A fitted model's guesses for possibly hypothetical materials (not calculations).

ML-r2SCAN with HSE06's shift run on a-Ge₁₇Si₉Se₄₃S₃₁ (remark: a learned potential made the glass; this method failed a lab check) finished: predicted Tauc bandgap E_g = 1.96 eV